Estimates, from a fitted model

For each compound: ML-estimated formation enthalpy [eV per atom]; ML-estimated Youngs modulus [GPa]
GeSeO4 -1.37 65
Al$_{3}$O$_{3}$(VO$_{4}$) -3.08 200
BaC -0.17 28
Cd$_{3}$O -0.49 51
Sr$_{4}$Ir$_{3}$O$_{10}$ -2.03 140
hafnium(II) oxide -2.80 310
Eu$_{3}$La$_{4}$ (I-43d, #220) -0.06 26
C$_{14}$O$_{17}$ -0.73 13
VC2 -0.15 380
BaCa$_{2}$RuO$_{5}$ -2.60 130
Sb$_{0.5}$As$_{1.5}$ (R3m, #160) -0.05 69
As$_{0.2}$Sb$_{0.8}$ -0.03 60
Cs$_{2}$CaH$_{4}$ -0.44 26
Cu$_{6}$Te$_{9}$P$_{4}$ -0.07 49
Y$_{2}$Ag$_{24}$Ir$_{3}$S$_{21}$ -0.36 43
Rh$_{2}$PdO$_{4}$ -0.86 130
ZnSc6Te10 -1.31 61
Yb$_{2}$Mg$_{3}$In$_{7}$ -0.35 62
MgAl2I8 -0.93 14
Pb0.91Sn0.09Se -0.49 67
sodium hexafluorogallate -3.06 63
TiIr$_{4}$ -0.54 490
Cs$_{2}$KNdBr$_{6}$ -2.17 18
Fe$_{2}$VGe -0.25 240
NaBrO4 -0.42 29
ZrFe$_{5}$ -0.14 190
Nd4GeS8 -1.98 80
LiP$_{7}$O$_{18}$ -2.36 62
MgW$_{6}$O$_{13}$ -2.09 230
NaSr$_{2}$TiSi$_{2}$O$_{8}$F -3.27 120
LuFO -4.18 200
TlTe$_{2}$ -0.16 30